Surrogate-model predictions for known or invented materials (not calculations):

Calculations on Cd2 Fe1 O6 Ta1(1 2 1) (P21/m, monoclinic) with ML-DFT-r2SCAN yield a surface formation energy of 1.09 J/m2.
With ML-r2SCAN+rVV10, we obtain for Cu2 S5 Si2 (Cmc21, orthorhombic) a bulk elastic modulus of 56 GPa.
With ML-DFT-r2SCAN, we obtain for Ba1 Rh5 (P6/mmm, hexagonal) a plasma frequency of 4.68 eV.
Calculations on In1 Ni1 Y2 (Amm2, orthorhombic) with ML-DFT-r2SCAN yield a bulk elastic modulus of 68 GPa.